Estimates, from a fitted model

Si$_{4}$Au$_{13}$ has an ML-estimated elastic modulus E that is 72 GPa.
MgB$_{12}$ has an ML-estimated direct gap E_g^d that is 2.64 electron volts.